Calculated results with some random noise added

crystal & symmetry & system & functional & remark & result \\
\hline
alpha-Al₂O₃ & - & oxygen vacancy defect adjacent to lanthanum incorporated on the aluminum sublattice (Vac_O–La_Al) & approximate hybrid DFT (HSE06) & - & binding energy (positive if they attract) (La_Al(0) + v_O(-1) → La_Al–v_O(-1)) 2.23 eV \\
HfO2 & Pca21 & Al migration by the interstitial mechanism, polar orthorhombic, charge +1 & approximate DFT (r2SCAN) & - & migration barrier (along [0 0 1]) 1.9 eV \\
4H-SiC & P63mc & Sc on Si's site next to a vacancy of C & approximate hybrid DFT (HSE06) & - & transition level above valence band (0/-1) 1.87 eV \\
MgO & - & oxygen vacancy defect adjacent to nitrogen incorporated on the oxygen sublattice (Vac_O–N_O) & approximate hybrid DFT (HSE06) & - & binding energy (positive if they attract) (N_O(-1) + v_O(+1) → N_O–v_O(0)) 0.44 eV \\
rhombohedral LaAlO3 & R-3c & Hf on Al's site next to N on O's site & approximate hybrid DFT (HSE06) & Hf_Al–N_O(+5) is lower with its parts further apart; Hf_Al–N_O(+5) may not be converged; Hf_Al–N_O(+4) has rearranged away from the named sites; Hf_Al–N_O(+4) may not be converged & transition level above valence band (+5/+4) 0.18 eV \\
A-La₂O₃ & - & oxygen vacancy defect adjacent to fluorine incorporated on the oxygen sublattice (Vac_O–F_O) & approximate hybrid DFT (HSE06) & - & binding energy (positive if they attract) (F_O(-1) + v_O(-2) → F_O–v_O(-3)) 0.08 eV \\
GaAs & - & gallium vacancy defect adjacent to magnesium incorporated on the gallium sublattice (Vac_Ga–Mg_Ga) & approximate hybrid DFT (HSE06) & Mg_Ga–v_Ga can rearrange into a lower defect; v_Ga can rearrange into a lower defect & binding energy (positive if they attract) (Mg_Ga(-1) + v_Ga(-2) → Mg_Ga–v_Ga(-3)) -0.43 eV \\
cubic BN & F4̄3m & diffusion of interstitial cobalt, zinc-blende, net charge 0, unpaired electrons: 1 & approximate DFT (r2SCAN) & - & migration barrier (in all three dimensions) 1.16 eV \\
ZnSe & - & diffusion of interstitial sulfur, net charge 0 & approximate DFT (r2SCAN) & - & migration barrier (in all three dimensions) 0.66 eV \\
rutile GeO₂ & - & arsenic incorporated on the germanium sublattice adjacent to aluminum incorporated on the germanium sublattice (As_Ge–Al_Ge) & approximate hybrid DFT (HSE06) & at or just beyond a band edge in HSE06 & transition level above valence band (0/-2) 4.32 eV \\
GaN & - & oxygen incorporated on the nitrogen sublattice adjacent to arsenic incorporated on the nitrogen sublattice (O_N–As_N) & approximate hybrid DFT (HSE06) & - & transition level above valence band (+2/+1) -0.38 eV \\
monoclinic ZrO₂ & - & yttrium incorporated on the zirconium sublattice (Y_Zr) & approximate hybrid DFT (HSE06) & the host may rearrange around Y_Zr(+1) & transition level above valence band (+1/0) 0.78 eV \\
cubic diamond (C) & - & substitutional oxygen atom adjacent to a substitutional oxygen atom (O_C–O_C) & approximate hybrid DFT (HSE06) & - & transition level below conduction band (-1/-2) 0.52 eV \\
monoclinic HfZrO₄ & Pc & yttrium incorporated on the zirconium sublattice adjacent to strontium incorporated on the hafnium sublattice (Y_Zr–Sr_Hf), atomically ordered alloy & approximate hybrid DFT (HSE06) & the host may rearrange around Sr_Hf–Y_Zr(0) & transition level above valence band (0/-1) 0.57 eV \\
hafnon (HfSiO₄) & - & hafnium vacancy defect adjacent to a silicon-on-hafnium antisite defect (Vac_Hf–Si_Hf) & approximate hybrid DFT (HSE06) & Si_Hf–v_Hf(-4) may not be converged; v_Hf(-4) may not be converged & binding energy (positive if they attract) (Fermi level at mid-gap) 3.11 eV \\
cubic Y2O3 & Ia-3 & Ge on Y's site next to N on O's site & approximate hybrid DFT (HSE06) & - & binding energy (positive if they attract) (between neutral defects) 3.02 eV \\
ZnO & - & diffusion of interstitial antimony, triply positive & approximate DFT (r2SCAN) & In r2SCAN a form with the displaced host atom further from the guest, or the host further rearranged, lies up to 0.3 eV below the lowest compact form & migration barrier (within the (0 0 1) plane) 0.97 eV \\
cubic Sc₂O₃ & - & oxygen divacancy (Vac_O–Vac_O) & approximate hybrid DFT (HSE06) & - & transition level above valence band (+4/+3) 3.65 eV \\
CuAu-I ordered InGaAs₂ & P4̄m2 & gallium vacancy defect adjacent to tellurium incorporated on the arsenic sublattice (Vac_Ga–Te_As), atomically ordered alloy & approximate hybrid DFT (HSE06) & v_Ga can rearrange into a lower defect & binding energy (positive if they attract) (Te_As(+1) + v_Ga(-3) → Te_As–v_Ga(-2)) 1.18 eV \\
hexagonal MoS₂ & P6₃/mmc & diffusion of interstitial beryllium, bulk 2H, doubly positive & approximate DFT (r2SCAN) & - & migration barrier (within the (0 0 1) plane) 0.43 eV \\
alpha-quartz SiO₂ & - & oxygen vacancy defect adjacent to germanium incorporated on the silicon sublattice (Vac_O–Ge_Si) & approximate hybrid DFT (HSE06) & - & binding energy (positive if they attract) (Ge_Si(0) + v_O(0) → Ge_Si–v_O(0)) 1.36 eV \\
wurtzite AlN & P63mc & Sc on Al's site next to Zr on Al's site & approximate hybrid DFT (HSE06) & - & binding energy (positive if they attract) (Fermi level at mid-gap) -0.05 eV \\
zircon (ZrSiO₄) & - & hydrogen interstitial adjacent to a zirconium vacancy defect (Hᵢ–Vac_Zr) & approximate hybrid DFT (HSE06) & the host may rearrange around v_Zr–H_i(+1) & transition level above valence band (+1/-1) 1.23 eV \\
tetragonal TiO₂ & P4₂/mnm & diffusion of interstitial manganese, rutile, triply positive, unpaired electrons: 4 & approximate DFT (r2SCAN) & - & migration barrier (along [0 0 1]) 0.4 eV \\